ML-r2SCAN with HSE06 band edges predicts that the interface between YH2 and CdSe(0001) (remark: this method failed a lab check) has a Schottky barrier Φn of -0.50 eV. ML-r2SCAN with HSE06 band edges predicts that the interface between NbZn3 and AlGaN2(000-1) (remark: this method failed a lab check) has a Schottky barrier Φn of 2.49 eV.